cubic VPd3S4 [P-43m, cubic] by ML-r²SCAN => plasma frequency 2.21 eV
tetragonal AlGa10ZnHf4 [P4mm, tetragonal] by ML-r²SCAN => plasma frequency 4.44 eV